Note: every value here is a machine-learned estimate of the named method's result; none was calculated or measured. Some random noise has been added.

For reference, the surrogate r2SCAN work of separation for a layer of Sb(0001) on a substrate of corundum-type Al2O3(0001) with F impurities at 9.5e14 cm⁻² sandwiched between them (remark: not checked against measurements) is 0.9 J/m2.
Note that the surrogate HSE06 defect-pair binding energy for substitutional N on the P site next to a single Mn atom replacing Ga in GaP (remark: all defects neutral) is 0.4 eV.
The value we adopt for the surrogate HSE06 pairing energy (isolated neutral defects minus neutral pair, positive if bound) of substitutional W on the Si site paired with the Bi-on-Si substitution at nearest-neighbour distance in SiGe, ordered as zinc blende (the real alloy is random) is about 1.2 eV.
Surrogate r2SCAN | the Pd(001)/wurtzite-type ZnO(10-10) interface with 3.6e14 F atoms per square centimetre (remark: not checked against measurements) | work of separation (relaxed, with the impurity staying on whichever surface gives the lower energy) | about 1.02 J/m2
Surrogate HSE06 | a vacancy with one Bi and two Sn on neighbouring lattice sites in silicon | cluster binding energy (isolated neutral vacancy and dopants minus the neutral cluster) | 3.6 eV
Entry for Re(0001) on tugarinovite-type MoO2(-101) with 9.9 N atoms per square nanometre between them (remark: this method has passed no lab check, and failed one on pairs that react): surrogate r2SCAN+rVV10 relaxed work of separation (cost per unit area of detaching the film, with the impurity on the more favourable face) = 0.9 J/m².
